ML estimates for known or invented materials (not calculations):

LaScO3/PbTiO3 on SrTiO3(001)
functional: an ML model of a dielectric-dependent hybrid + spin-orbit coupling
remark: this method failed a lab check
valence band lineup (LaScO3 measured from PbTiO3): -1.06 eV

SrAl2SiS3N2 [P2_12_12_1]
functional: ML-r2SCANh
electronic part of the relative permittivity (ε_el): 4.19

AuInTe2 [C2/c]
functional: ML-r2SCAN
static dielectric constant ε_0: 13.7

interface between TaS2 and AlGaAs2(001)
functional: ML-r2SCAN with HSE06 band edges
remark: this method failed a lab check
Φ_Bn: 0.99 eV

interface between TiC and AlN(0001)
functional: ML-r2SCAN with HSE06 band edges
remark: this method failed a lab check
Φ_Bn: 3.20 eV

Li4SrMg2Ge2N6 [P-1], (1-10) facet
functional: ML-r2SCAN
surface energy σ: 1.02 J/m2

Ca4Sb6ON12 [C2], Tb on Ca's site
functional: ML-r2SCAN with HSE06 band edges
remark: further charges may be stable; 4f levels left out
charge-state transition level (0/1-) referenced to the VBM: 2.51 eV

Rb2Se [Pnma], at T = 300 K
functional: ML-r2SCAN+rVV10
lattice thermal conductivity κ_l in the absence of isotopic disorder: 0.54 W m-1 K-1